Learned estimates of DFT results for materials that may not exist (not first-principles results)

| crystal | space group | method | result |
|---|---|---|---|
| TaKCs₂Te₄ | I-42m, No. 121 | ML-r²SCAN + spin-orbit coupling | spin splitting of the conduction band 0 meV |
| PbHfS₄ | P2/m, No. 10 | ML-HSE06 | birefringence 0.79 |
| Au₂RhZr | P4/nmm, No. 129 | ML-r²SCAN | ε1 at 633 nm 10 |
| FeZn₂O₄ | I4₁/amd, No. 141 | ML-r²SCAN+U shifted to the HSE06 gap | refractive index for 589 nm light polarised normal to the c axis 2.8 |